README: all listed values are machine-learned estimates of what the stated method would give and should not be cited as calculations or measurements. Some random noise has been added.

With exchange and correlation described by estimated DFT (r2SCAN), the work of separation (relaxed separated slabs minus the joined interface, per unit area, with the impurity on its preferred side) for ReO$_3$(110) covered first with B at an areal density of 5.1 nm^-2 and then with Au(111) (remark: not checked against measurements) is 0.4 J m⁻².
Turning to a W_i-Nb_i pair in 4H-silicon carbide, the estimated hybrid DFT (HSE06) binding energy (positive if they attract) (between neutral defects) amounts to 3.3 eV.
Within estimated DFT (r2SCAN), the relaxed work of separation (impurity left on the energetically preferred surface) for Pt(001) in contact with Li-ended LiAlO$_2$(101) across an interface containing N impurities at 4.0e14 cm⁻² (remark: not checked against measurements) comes to 0.6 J m⁻².
[estimated hybrid DFT (HSE06)] The pair binding energy (neutral defects, positive means attraction) for C on Si's site next to Fe on Si's site in diamond cubic Si (Fd-3m) is about 0.7 eV.
Evaluating the total cluster binding energy for a monovacancy with one Mg and two Te substituted in its first shell in diamond cubic elemental silicon (No. 227) (remark: all defects neutral) with estimated hybrid DFT (HSE06) gives about 8.1 eV.
With estimated hybrid DFT (HSE06), the capture energy (drop in energy on adding one neutral interstitial to the neutral cluster) for the dopant-decorated vacancy Sn4V in diamond-cubic Ge (Fd-3m) with one Nb atom in an interstitial position attached is about 2.2 eV.
The interface segregation energy (lowest-energy interface site minus semiconductor bulk site) that estimated DFT (r2SCAN) assigns to Ru at an interstitial site at the boundary between Si(001) and a film of AuAl$_2$ (remark: an idealized interface) is about -2.6 eV.
For the bulk-to-interface segregation energy for substitutional B on the Si site at an interface site in the HfRh/Si(001) stack (remark: an idealized interface), the estimated DFT (r2SCAN) value is -0.5 eV.
Here the interfacial work of separation (both surfaces relaxed, impurity retained by the one that binds it more strongly) for In(101) on VSi-ended V$_3$Si(001) with 11.9 atoms of C per square nanometre trapped beneath the film (remark: not checked against measurements) is given by estimated DFT (r2SCAN) as 0.68 J m⁻².
Q: What is the estimated hybrid DFT (HSE06) interstitial trapping energy (energy before capture minus energy after, neutral charge states throughout) for one Hf atom in an interstitial position bound to a single Sb3V defect in diamond-cubic germanium? A: about 2.0 eV.
Note that the estimated hybrid DFT (HSE06) binding energy of the complex (neutral defects, positive if bound) for a nearest-neighbor Pt_i–Cl_N pair in zincblende BN is 2.0 eV.
